orthorhombic Cd2Ta2O7 (space group Cmcm, orthorhombic) / ML-DFT-r2SCAN / estimated least direct gap slope with log volume: -5.12 eV
monoclinic CV2O6 (space group C2/c, monoclinic) / ML-r²SCAN+U / estimated least direct gap slope with log volume: -0.04 eV
monoclinic Zr2WO7 (space group Pc, monoclinic) / ML-r²SCAN+rVV10 / estimated least direct gap slope with log volume: -1.18 eV
tetragonal BiNbO4 (space group I4_1/a, tetragonal) / ML-DFT-r2SCAN / estimated least direct gap slope with log volume: 2.82 eV
tetragonal Ac5AuSe8 (space group I-4, tetragonal) / ML-r²SCAN+rVV10 / estimated least direct gap slope with log volume: 0.10 eV
monoclinic KAsO3 (space group P2_1/c, monoclinic) / ML-DFT-r2SCAN / estimated least direct gap slope with log volume: -1.36 eV
tetragonal Tb2Sn2O7 (space group I4/mcm, tetragonal) / ML-DFT-r2SCAN (remark: 4f levels left out) / estimated least direct gap slope with log volume: -7.46 eV
rhombohedral BiGeTe2I (space group R3m, rhombohedral) / ML-DFT-r2SCAN / estimated least direct gap slope with log volume: 1.81 eV